Output of a DFT surrogate for known or invented materials (not first-principles results).

When Cs16Hg7SnI8Br24 in Cm, no. 8 is calculated with ML-HSE06, the density is 4.35 g/cm³.
When yttrium cobaltite in Cm, no. 8 (for T = 300 K) is calculated with ML-r²SCAN+U, the frequency below which phonons contribute 90% of κL is 212 cm⁻¹.
We ran ML-r²SCAN+rVV10 shifted to the HSE06 gap on Cs2TiSe3 in Cmcm, no. 63 and found that its RI (long-wavelength limit) is 2.35.
When C4H6MgN6Na2O4 in P2/c, no. 13 is calculated with ML-r²SCAN+rVV10, the hole density-of-states effective mass is 9.8 m_e.
We ran ML-r²SCAN+rVV10 on orthorhombic Cr3C2(001) deposited on orthorhombic SrSn(010) and found that its shortest interatomic distance across the interface is 2.71 angstrom.
We ran ML-r2SCAN on La3MgFe in C2/m and found that its interband ε2 at 1.5 eV is 26.9.
We ran ML-r²SCAN+rVV10 on PtPdCu3 in R-3m, no. 166 and found that its elastic constant C33 is 315 GPa.
We ran ML-r²SCAN+rVV10 on AgSn2Bi10B3 in Pm-3m, no. 221 and found that its elastic modulus is 49.2 GPa.
We ran ML-r2SCAN on Cr3WTe6 in R-3 and found that its Debye temperature TD is 233 K.
We ran ML-r2SCAN on Ca6Si2PF in P-4m2, no. 115 and found that its Eg (r2SCAN, no SOC) is 0.57 eV.
We ran ML-r2SCAN on SiSnPtRu in F-43m and found that its reflectance at 650 nm is 50.4 %.
When ZnCaSi2N4 in I-4, no. 82 is calculated with ML-r2SCAN, the vibrational free energy at 200 K is 82.2 meV per atom.
We ran ML-r2SCAN on ScTa2Cr9 in R-3m and found that its Poisson coefficient is 0.300.
When Sr3CrN4 in Pmn2_1, no. 31 is calculated with ML-r2SCAN, the maximum piezoelectric coupling k² for the thickness mode is 8.39 %.
We ran ML-r²SCAN with HSE06 band edges on Mo substituting for Nb (Mo_Nb) in monoclinic strontium metaniobate (remark: further charges may be stable) and found that its transition level ε(+/0) measured down from the CBM is 1.20 eV.
When La6Al12CoPt2Rh3 in Amm2 is calculated with ML-r2SCAN, the elastic constant C12 is 72 GPa.